These calculated values have been blurred a little, so none is exact

wurtzite gallium nitride, S_N-P_N pair
functional: approximate HSE06
pairing energy ((P_N-S_N)^+1 formed from P_N^0 + S_N^+1, positive = bound): 0.21 eV